A fitted model's guesses for real and hypothetical materials (not calculations):

ML-r2SCAN meta-GGA run on Fe0.67Si0.24B0.09 glass (remark: a learned potential made the glass) finished: formation energy E_f = -0.07 eV/atom
ML-r²SCAN+rVV10 run on ZrAlOxNy glass (Zr:Al = 68:32, O:N = 67:33) (remark: a learned potential made the glass) finished: formation energy E_f = -2.82 eV/atom
ML-r²SCAN+rVV10 run on amorphous La54Al46 oxynitride with 35% N (remark: a learned potential made the glass) finished: formation energy E_f = -2.74 eV/atom
ML-r²SCAN+rVV10 run on amorphous Co61Nb39 oxide (remark: a learned potential made the glass) finished: formation energy E_f = -2.32 eV/atom
ML-r²SCAN+rVV10 run on Zn0.3Fe0.16H0.54 glass (ρ = 2.154 g/cm³) (remark: a learned potential made the glass) finished: formation energy E_f = 0.14 eV/atom
ML-r²SCAN+rVV10 run on Si0.69Ge0.27B0.04O1.98 glass (remark: a learned potential made the glass) finished: formation energy E_f = -2.61 eV/atom
ML-r2SCAN meta-GGA run on amorphous Co81Nb15Al4 (remark: a learned potential made the glass) finished: formation energy E_f = 0.06 eV/atom
ML-r²SCAN+rVV10 run on Si–H glass (88 at.% Si and 12 at.% H, ρ = 2.639 g/cm³) (remark: a learned potential made the glass) finished: formation energy E_f = 0.28 eV/atom
ML-r²SCAN+rVV10 run on amorphous Ge4Te73Se23 (remark: a learned potential made the glass) finished: formation energy E_f = 0.09 eV/atom
ML-r²SCAN+rVV10 run on amorphous Nb51W49 oxynitride with 45% N (remark: a learned potential made the glass) finished: formation energy E_f = -1.75 eV/atom
ML-r²SCAN+rVV10 run on Nb0.25Se0.54S0.21 glass (remark: a learned potential made the glass) finished: formation energy E_f = -0.63 eV/atom
ML-r²SCAN+rVV10 run on Si–B–C glass (32 at.% Si, 44 at.% B and 24 at.% C, ρ = 1.558 g/cm³) (remark: a learned potential made the glass) finished: formation energy E_f = 0.42 eV/atom